Output of a DFT surrogate for known or invented materials

ML-r²SCAN run on BaC2O2N2 in R-3c finished: hole mass (along c) = 11.1 m_e
ML-r²SCAN run on AuGaS2 in I-42d finished: hole mass (along c) = 0.57 m_e
ML-r²SCAN+rVV10 run on LiO2Y in R-3m finished: hole mass (along c) = 1.05 m_e
ML-r²SCAN run on B2CoMg6N7 in P21212 finished: hole mass (along c) = 5.4 m_e
ML-r²SCAN+U run on Co2F7La in P212121 finished: hole mass (along c) = 32 m_e
ML-r²SCAN+U run on AgF6Mo in R-3 finished: hole mass (along c) = 4.7 m_e
ML-r²SCAN run on BaCa8F32Mg7 in P21212 finished: hole mass (along c) = 14.8 m_e
ML-r²SCAN+rVV10 run on NH4ReO4 in I41/a finished: hole mass (along c) = 11.6 m_e
ML-r²SCAN run on SrIn10SiO19 in P63 finished: hole mass (along c) = 8.8 m_e
ML-r²SCAN+rVV10 run on C9H12CuN2O7 in P-1 finished: hole mass (along c) = 6.8 m_e
ML-r²SCAN+U run on LaMn4Na11O16 in I-42m finished: hole mass (along c) = 17.4 m_e
ML-r²SCAN+rVV10 run on AlS2TeY in P-3m1 finished: hole mass (along c) = 3.1 m_e